{"compound": "amorphous Al0.47B0.28Si0.13Mg0.12O1.373N0.088", "method": "ML-r2SCAN+rVV10", "remark": "a learned potential made the glass", "density [g/cm^3]": 2.7}
{"compound": "Sc4Co3B4", "space_group": "P6/mmm", "method": "ML-r²SCAN", "ħω_p [eV]": 2.6}
{"compound": "KNa7Ca8As8", "space_group": "P1", "method": "ML-r²SCAN", "effective mass of electrons [m_0]": 0.24}
{"compound": "amorphous Si60N23H12C5 (ρ = 2.229 g/cm³)", "method": "ML-r²SCAN", "remark": "a learned potential made the glass", "zero-frequency dielectric constant": 12}
{"compound": "Zr8Sn2C3N3", "space_group": "P-3m1", "method": "ML-r²SCAN", "modulus of rigidity [GPa]": 118}
{"compound": "Bi4Pb2Se3S5", "space_group": "R3m", "method": "ML-G0W0 with spin-orbit coupling", "predicted band-gap energy [eV]": 0.5}
{"compound": "Ni5Si3(110) slab", "space_group": "Pbam", "method": "ML-r²SCAN", "surface energy per unit area [J m-2]": 1.8}
{"compound": "PdCoGa4", "space_group": "P6/m", "method": "ML-r²SCAN", "incompressibility [GPa]": 122}
{"compound": "Ag2FeAlTe4", "space_group": "I-4", "method": "ML-r²SCAN", "electronic part of the relative permittivity at the r²SCAN level": 10}
{"compound": "La3PtIn", "space_group": "C2/m", "method": "ML-r²SCAN", "ħω_p [eV]": 2.2}
{"compound": "YGaO3(121) slab", "space_group": "Pnma", "method": "ML-r2SCAN+rVV10", "ionisation energy [eV]": 6.7}
{"compound": "Ti3Zn3Cu14Pt6", "space_group": "C2/m", "system": "(100) surface", "method": "ML-r²SCAN", "surface energy per unit area [J m-2]": 1.7}